Compound, Theory, Refractive index along the c axis at 589 nm
stannite Ag2ZnGeSe4, ML-r2SCAN shifted to the HSE06 gap, 3.01